Compound	Space group	System	Theory	Ionization potential [eV]
Sc2GaNi3PO10	P21/c	(10-4) surface, from the bulk band edges	ML-r2SCAN+U	6.5
SrBiO2I	Cmcm	(011) surface, from the bulk band edges	ML-r2SCAN	5.5